Surrogate-model predictions

rhombohedral antimony(0001)/hexagonal chromium antimonide (0001) junction | ML-predicted r²SCAN+rVV10 | W_sep 1.8 J/m^2
hexagonal cadmium bromide (0001)/monoclinic yttrium tantalate (010) junction | ML-predicted r²SCAN+rVV10 | W_sep 0.3 J/m^2
rhombohedral Zr₃O(101̄1)/cubic ruthenium disulfide (100) junction | ML-predicted r²SCAN+rVV10 (remark: this method failed a lab check: work of separation) | W_sep 4 J/m^2
Pm-3m Sr3SnO(110) on Ia-3 Lu2O3(110) | ML-predicted r²SCAN+rVV10 (remark: this method failed a lab check: work of separation) | W_sep 1.2 J/m^2